Approximate values: calculated results with some random noise added.

[approximate HSE06] The ΔEm for 3D migration for In_i migration in zinc-blende ZnS (3+ charge state) (remark: In r2SCAN a form with the displaced host atom further from the guest, or the host further rearranged, lies up to 0.3 eV below the lowest compact form) is 2.09 eV.
If you need the migration energy along [0 0 1] for Zn_i migration in zircon-type hafnium orthosilicate (neutral charge state), approximate HSE06 gives 0.9 eV.
For a system consisting of Mn_i migration in bulk 2H-tungsten disulphide (2+ charge state, unpaired electrons: 5), the approximate HSE06 migration energy in the (0 0 1) plane is 1.2 eV.
The approximate r2SCAN prediction for the migration energy in the (0 0 1) plane of Ar_i migration in tetragonal stannous oxide (neutral charge state) (remark: The lowest form's or the saddle's largest moves, in the smaller cell and then in HSE06, add up to over 0.8 Å, so HSE06's value is less sure) is 0.50 eV.
At the approximate HSE06 level, the migration energy along [0 0 1] for Zr_i migration in θ-aluminum oxide (2+ charge state) is about 1.48 eV.
Approximate r2SCAN | Mn migration by the interstitial mechanism in GeO2 (P42/mnm, rutile, charge +1, unpaired electrons: 4) (remark: At the lowest form or the saddle a carrier is only weakly bound, and spreads over much of the supercell) | migration energy along [0 0 1] | 1.0 eV
Property: ΔEm for 3D migration; system: N_i migration in zinc-blende aluminum arsenide (1- charge state); approximate r2SCAN value: about 1.36 eV.
For a system consisting of Au_i migration in α-quartz silicon dioxide (1+ charge state), the approximate HSE06 migration energy along [0 0 1] is about 0.1 eV.
Using approximate HSE06, we find that the ΔEm for 3D migration for N migration by the vacancy mechanism in Al2O3 (R-3c, corundum, on O's site, paired with a vacancy of O, charge -1) (remark: At the highest saddle the closed shell isn't the lowest electronic state) is 5.74 eV.
The approximate r2SCAN migration energy in the (0 0 1) plane for In_i migration in 4H-silicon carbide (1+ charge state) is about 3.04 eV.
We report the approximate HSE06 migration energy along [0 0 1] for Ni_i migration in α-quartz germania (1+ charge state, unpaired electrons: 1) as about 0.0 eV.
